Learned estimates of DFT results

Compound, Space group, Functional, Result
RuIrZn6(0001) surface, P-3m1, an ML model of the study of adsorption in HSE06+D4 (starting from r2SCAN's structures), adsorption energy of C by HSE06+D4 4.0 eV
MgSnGe3O9(10-2) surface, P-1, ML-r²SCAN, surface energy 1.3 J/m2